Learned estimates of DFT results for materials that may not exist (not simulated directly):

Calculations on the (111) surface of LaPt3P (P4mm) with ML-RPBE yield a DFT-RPBE adsorption energy E_ads of H of -0.23 eV.